| compound | symmetry | system | theory | average hole effective mass (HSE06) [m_0] |
|---|---|---|---|---|
| Pd₂Nd₂O₅ | #84 | carriers: holes | ML-HSE06 with spin-orbit coupling where it matters, averaged at 300 K, over all directions | 3.9 |